* Li2TeBr6 [P-31m], at 300 K: ML-r2SCAN+rVV10 isotopically pure κ_ph 1.00 W/m-K
* Li2Ga2TeS3 [C2], at 300 K: ML-r2SCAN meta-GGA isotopically pure κ_ph 7.7 W/m-K
* Bi6WO12 [R-3], temperature: 300: ML-r2SCAN+rVV10 average lattice thermal conductivity κ_L at 300 K without isotope scattering (Boltzmann transport equation, r2SCAN) 1.98 W/m-K
* SrPtWO6 [P312], at 300 K: ML-r2SCAN meta-GGA isotopically pure κ_ph 4.7 W/m-K
* selenium(VI) oxide [Pnna], at 300 K: ML-r2SCAN meta-GGA isotopically pure κ_ph 4.9 W/m-K
* CsRbCdSiSe4 [P3], at 300 K: ML-r2SCAN meta-GGA isotopically pure κ_ph 0.41 W/m-K
* SrZr2MnCo6GeO15 [P-1], at 300 K: ML-r2SCAN+U isotopically pure κ_ph 3.22 W/m-K
* KGa(SeO4)2 [C2/m], at 300 K: ML-r2SCAN meta-GGA isotopically pure κ_ph 1.58 W/m-K
* MgZrRhGa [F-43m], at 300 K: ML-r2SCAN meta-GGA isotopically pure κ_ph 5.1 W/m-K
* LaHBr2 [P63/mmc]: ML-r2SCAN+rVV10 average lattice thermal conductivity κ_L at 300 K without isotope scattering (Boltzmann transport equation, r2SCAN) 6.7 W/m-K
* FeBSe3 [P-1], at 300 K: ML-r2SCAN+rVV10 isotopically pure κ_ph 4.9 W/m-K
* cadmium germanium nitride [I-42d]: ML-r2SCAN meta-GGA average lattice thermal conductivity κ_L at 300 K without isotope scattering (Boltzmann transport equation, r2SCAN) 28.7 W/m-K